At the ML-r2SCAN meta-GGA level, Hf3CSe2(01-12) (space group P-3m1) shows a DFT-r2SCAN H2O adsorption energy of -1.0 eV.
According to ML-r2SCAN meta-GGA, Zr2O(SbO4)2 (space group C2/m) has a CBM effective mass of 0.6 m_e.